Calculated results with some random noise added

compound	symmetry	case	method	remark	result
bixbyite Sc2O3	-	Zn_int carrying total charge 0	approximate r2SCAN	-	migration enthalpy (in all three dimensions) 0.39 eV
zinc-blende AlAs	-	Sc_Al–V_Al pair with charge -3	approximate HSE06	-	rate-limiting migration barrier (in all three dimensions) 1.48 eV
α-Al2O3	-	mobile interstitial N in charge state +3	approximate r2SCAN	r2SCAN's barrier changed by +0.36 eV from the smaller supercell to the larger, so it may not be converged in the cell's size	activation energy for migration (in all three dimensions) 3.38 eV
LiTaO3	-	interstitial La atoms carrying total charge +3, rhombohedral	approximate r2SCAN	-	kinetic barrier to long-range diffusion (within the (0 0 1) plane) 4.76 eV
CdTe	F-43m	Ca migration by the interstitial mechanism, zinc-blende, charge +2	approximate r2SCAN	-	activation energy for migration (in all three dimensions) 1.33 eV
wurtzite AlN	-	interstitial Ge atom carrying total charge 0	approximate HSE06	-	energy barrier for diffusion (excluding formation) (within the (0 0 1) plane) 1.08 eV
polar orthorhombic HfO2	-	diffusing La interstitials carrying total charge +3	approximate HSE06	In r2SCAN a form with the displaced host atom further from the guest, or the host further rearranged, lies up to 0.3 eV below the lowest compact form; The r2SCAN search in 96 sites also met a path whose top is at only about 2.9 eV	migration barrier (along [0 0 1]) 3.12 eV
HfSiO4	I41/amd	+1 state of Co on interstitial sites, zircon-type, unpaired electrons: 2	approximate HSE06	By the program's test, r2SCAN's top is a crossing of two electronic states, and not a smooth saddle	long-range migration barrier (along [0 0 1]) 0.69 eV
wurtzite BeO	-	vacancy-mediated N_O (V_O partner) [-1]	approximate r2SCAN	At the highest saddle the closed shell isn't the lowest electronic state	hopping barrier for long-range diffusion (within the (0 0 1) plane) 5.71 eV
Y2O3	Ia-3	+2 state of diffusing Hf interstitials, bixbyite	approximate HSE06	-	energy barrier for diffusion (excluding formation) (in all three dimensions) 2.35 eV
MoS2	P63/mmc	Sn migration by the interstitial mechanism, bulk 2H, charge +2	approximate r2SCAN	r2SCAN's barrier changed by -0.30 eV from the smaller supercell to the larger, so it may not be converged in the cell's size	migration energy (within the (0 0 1) plane) 1.53 eV
bulk hexagonal BN	-	interstitial Ge atom [0], unpaired electrons: 2	approximate r2SCAN	-	migration barrier (within the (0 0 1) plane) 0.19 eV